ML-DD-RSH-CAM predicts that a substitutional P impurity at the Se site in ordered Bi2Se1.5S1.5 (space group Pmc21) (remark: further charges may be stable) has a transition level above valence band (+1/0) of 0.54 eV.

ML-DD-RSH-CAM predicts that a Se monovacancy in spinel Lu2CdSe4 (remark: further charges may be stable) has a transition level above valence band (+1/0) of 1.73 eV.